Neural-network predictions for real and hypothetical materials

ML-r2SCAN+rVV10 predicts that Cu₆GeMoS₈ (F4̄3m, cubic) has a zero point energy of 40.3 meV/atom.
ML-DFT-r2SCAN gives Ir₃Ti₆O₈ (P6̄m2, hexagonal) a zero point energy of 61.2 meV/atom.
ML-DFT-r2SCAN predicts that Co₄TiSi₂ (P4₂/mnm, tetragonal) has a zero point energy of 44.6 meV/atom.
ML-DFT-r2SCAN gives Sr2Cd(LaO3)2 (R-3m) a zero point energy of 43.5 meV/atom.
ML-DFT-r2SCAN gives MgLi₃O₃ (P4₂/mnm, tetragonal) a zero point energy of 74.1 meV/atom.
ML-r2SCAN+U predicts that K2MnNb6O18 (R-3) has a zero point energy of 67.9 meV/atom.
ML-r2SCAN+U gives Cr₂MnTeO₈ (Cmmm, orthorhombic) a zero point energy of 80 meV/atom.
ML-DFT-r2SCAN gives AlNaP₄O₁₂ (C2/m, monoclinic) a zero point energy of 101 meV/atom.